Rough figures, taken from calculations and perturbed at random

1. 4H-SiC, nearest-neighbour pair of a vacancy on the Si sublattice and one F atom in an interstitial position: approximate HSE06 (remark: v_Si–F_i(+1) can rearrange into a lower defect; v_Si–F_i can rearrange into a lower defect; v_Si can rearrange into a lower defect) binding energy (positive if they attract) (v_Si(0) + F_i(+1) → v_Si–F_i(+1)) 3.64 eV
2. polar orthorhombic HfO2, N_O-Ti_Hf pair: approximate HSE06 ε(+3/+1) − E_V 1.84 eV
3. low quartz (SiO2), substitutional F on the O site next to As occupying one Si site: approximate HSE06 position of the 0/-2 level above the VBM 6.9 eV
4. 2H-AlN, S substituting for N in the first coordination shell of a single Li atom replacing Al: approximate HSE06 energy released by the reaction Li_Al(0) + S_N(+1) → Li_Al–S_N(+1) 0.78 eV
5. β-Si3N4, one Si atom in place of a host N atom and one Si atom in place of a host N atom side by side: approximate HSE06 thermodynamic 0/-2 level above the valence band 4.92 eV
6. wurtzite GaN, Sc_Ga–V_Ga complex in the -3 charge state: approximate r2SCAN rate-limiting migration barrier (within the (0 0 1) plane) 2.53 eV
7. zinc-blende CdTe, substitutional F on the Te sublattice next to a V_Cd vacancy: approximate HSE06 energy of the +1/-1 transition above the valence band top 0.17 eV
8. diamond cubic Si in Fd-3m, complex of a Te_Si substitution and a V_Si vacancy: approximate HSE06 +1/0 charge-state transition energy above the VBM 0.18 eV